Values estimated by a neural network for materials that may not exist (not first-principles results):

Calculations on glassy As<sub>58</sub>Sb<sub>6</sub>Se<sub>17</sub>S<sub>19</sub> with ML-hybrid DFT (HSE06) (remark: a learned potential made the glass) yield an estimated gap without tail states of 1.93 eV.
With ML-DFT (r2SCAN), we obtain for glassy 77Al<sub>2</sub>O<sub>3</sub>·23SiO<sub>2</sub> (remark: a learned potential made the glass) an estimated gap with tail states of 4.22 eV.
Calculations on amorphous La65Si23Al12 oxide with ML-DFT (r2SCAN) (remark: a learned potential made the glass) yield an estimated gap with tail states of 4.25 eV.
Calculations on glassy Ge<sub>23</sub>As<sub>63</sub>S<sub>14</sub> with ML-r2SCAN+D3 (remark: a learned potential made the glass) yield an estimated gap without tail states of 1.33 eV.
With ML-r2SCAN+D3, we obtain for glassy Ge<sub>6</sub>As<sub>23</sub>Te<sub>62</sub>Se<sub>9</sub> (remark: a learned potential made the glass) an estimated gap without tail states of 1.03 eV.
Calculations on glassy 34.1Y<sub>2</sub>O<sub>3</sub>·48.5SiO<sub>2</sub>·17.4Al<sub>2</sub>O<sub>3</sub> with ML-hybrid DFT (HSE06) (remark: a learned potential made the glass) yield an estimated gap with tail states of 5.56 eV.
Calculations on amorphous Ge46Ga9S14Te31 with ML-r2SCAN+D3 (remark: a learned potential made the glass) yield an estimated gap without tail states of 1.16 eV.
Calculations on glassy Ge<sub>25</sub>Si<sub>3</sub>Te<sub>34</sub>Se<sub>38</sub> with ML-hybrid DFT (HSE06) (remark: a learned potential made the glass) yield an estimated gap without tail states of 1.68 eV.
With ML-hybrid DFT (HSE06), we obtain for glassy 29Al<sub>2</sub>O<sub>3</sub>·45.2SiO<sub>2</sub>·25.8TiO<sub>2</sub> (remark: a learned potential made the glass) an estimated gap with tail states of 4.44 eV.
With ML-hybrid DFT (HSE06), we obtain for glassy 33.8Al<sub>2</sub>O<sub>3</sub>·59.2SiO<sub>2</sub>·7Y<sub>2</sub>O<sub>3</sub> (remark: a learned potential made the glass) an estimated gap with tail states of 5.65 eV.
With ML-hybrid DFT (HSE06), we obtain for amorphous Si67Ti26Al7 oxide (remark: a learned potential made the glass) an estimated gap with tail states of 4.70 eV.
With ML-DFT (r2SCAN), we obtain for glassy 58SrO·23.5La<sub>2</sub>O<sub>3</sub>·18.5SiO<sub>2</sub> (remark: a learned potential made the glass) an estimated gap with tail states of 3.61 eV.
With ML-hybrid DFT (HSE06), we obtain for glassy Si<sub>8</sub>As<sub>14</sub>Se<sub>78</sub> (remark: a learned potential made the glass) an estimated gap without tail states of 2.30 eV.
With ML-hybrid DFT (HSE06), we obtain for glassy Si<sub>0.78</sub>Y<sub>0.18</sub>Al<sub>0.04</sub>O<sub>1.672</sub>N<sub>0.145</sub> (remark: a learned potential made the glass) an estimated gap with tail states of 5.15 eV.
Calculations on glassy Si<sub>0.92</sub>Sr<sub>0.08</sub>O<sub>1.373</sub>N<sub>0.365</sub> with ML-DFT (r2SCAN) (remark: a learned potential made the glass) yield an estimated gap with tail states of 3.65 eV.
With ML-hybrid DFT (HSE06), we obtain for amorphous Al51Sb31Y18 oxynitride with 25% N (remark: a learned potential made the glass) an estimated gap with tail states of 3.38 eV.
Calculations on glassy Ge<sub>24</sub>Te<sub>25</sub>Se<sub>34</sub>S<sub>17</sub> with ML-r2SCAN+D3 (remark: a learned potential made the glass) yield an estimated gap without tail states of 1.46 eV.
With ML-hybrid DFT (HSE06), we obtain for glassy Ge<sub>0.65</sub>Ta<sub>0.35</sub>O<sub>1.806</sub>N<sub>0.246</sub> (remark: a learned potential made the glass) an estimated gap with tail states of 3.95 eV.
Calculations on glassy 77.3SiO<sub>2</sub>·19.6MgO·3.1Sc<sub>2</sub>O<sub>3</sub> with ML-DFT (r2SCAN) (remark: a learned potential made the glass) yield an estimated gap with tail states of 4.41 eV.
With ML-hybrid DFT (HSE06), we obtain for glassy Si<sub>12</sub>Sb<sub>12</sub>Te<sub>76</sub> (remark: a learned potential made the glass) an estimated gap without tail states of 1.33 eV.
Calculations on glassy Si<sub>13</sub>Te<sub>54</sub>S<sub>33</sub> with ML-hybrid DFT (HSE06) (remark: a learned potential made the glass) yield an estimated gap without tail states of 1.62 eV.
With ML-hybrid DFT (HSE06), we obtain for amorphous Sb67Y33 oxide (remark: a learned potential made the glass) an estimated gap with tail states of 3.89 eV.
Calculations on glassy 87SiO<sub>2</sub>·13Sc<sub>2</sub>O<sub>3</sub> with ML-hybrid DFT (HSE06) (remark: a learned potential made the glass) yield an estimated gap with tail states of 5.72 eV.
With ML-hybrid DFT (HSE06), we obtain for glassy Ga<sub>11</sub>Si<sub>12</sub>Se<sub>66</sub>S<sub>11</sub> (remark: a learned potential made the glass) an estimated gap without tail states of 2.16 eV.